formula & space group & case & functional & ionization energy [eV] \\
\hline
SbCd$_2$I (0001) & P$\bar{3}$m1 & - & ML-r2SCAN+rVV10 & 5.31 \\
HgSb$_2$O$_6$ (10$\bar{1}$2) & P$\bar{3}$1m & - & ML-r2SCAN+rVV10 & 7.49 \\
Sc2Si4O11 & C2221 & (100) surface & ML-r2SCAN+rVV10 & 7.78 \\
C$_2$MnN$_2$ (0001) & P$\bar{3}$m1 & - & ML-r²SCAN & 4.79 \\
BiKSe$_2$ (1 0 0) & Fd$\bar{3}$m & - & ML-r2SCAN+rVV10 & 4.79 \\
CuTiTaO5 & Cc & (010) surface & ML-r²SCAN & 5.62 \\
Zn3(BO3)2 & Pnnm & (011) surface & ML-r²SCAN & 6.37 \\
Sn$_4$GaInK$_2$ (1 0 2) & P2$_1$ & - & ML-r2SCAN+rVV10 & 3.40 \\
Ca$_2$SeS (02$\bar{2}$1) & R$\bar{3}$m & - & ML-r2SCAN+rVV10 & 5.05 \\
Sn$_2$Y$_2$S$_7$ (0 1 0) & Cc & - & ML-r²SCAN & 6.36 \\
Cd$_4$Ca$_7$Sb$_4$O$_5$ (01$\bar{1}$5) & P$\bar{3}$m1 & - & ML-r2SCAN+rVV10 & 3.45 \\
Sc$_2$BaTe$_4$ (1 0 1) & Pnma & - & ML-r²SCAN & 4.95 \\
ZrZn$_6$Ba$_6$S$_{14}$ (1 0 0) & I4/mcm & - & ML-r2SCAN+rVV10 & 5.20 \\
Al$_{11}$KO$_{16}$F$_2$ (0001) & R$\bar{3}$m & - & ML-r²SCAN & 6.43 \\
barium lanthanum indate (BaLaInO$_4$) & Cmc2$_1$ & (0 1 0) surface plane & ML-r²SCAN & 4.43 \\
K$_2$TeSe$_4$ (1 0 1) & C2/m & - & ML-r2SCAN+rVV10 & 4.48 \\
Zn$_3$O$_2$S (0 1 0) & Pmc2$_1$ & - & ML-r2SCAN+rVV10 & 6.24 \\
ZrMnS$_4$ (0 1 0) & P2/c & - & ML-r2SCAN+U+rVV10 & 6.32 \\
MoBi$_6$O$_{12}$ (11$\bar{2}$6) & R$\bar{3}$ & - & ML-r2SCAN+rVV10 & 5.34 \\
CaMgO$_2$ (1 1 0) & I$\bar{4}$2d & - & ML-r2SCAN+rVV10 & 4.61 \\
ZnCaAs (0 1 0) & C2/m & - & ML-r²SCAN & 3.73 \\
Ge$_2$SiSe$_4$ (1 1 0) & P2$_1$ & - & ML-r2SCAN+rVV10 & 5.47 \\
Li$_3$O$_2$F (10$\bar{1}$4) & R$\bar{3}$c & - & ML-r2SCAN+rVV10 & 4.17 \\
cadmium selenate (CdSeO$_4$) & P2$_1$/c & (0 1 1) surface plane & ML-r²SCAN & 8.24 \\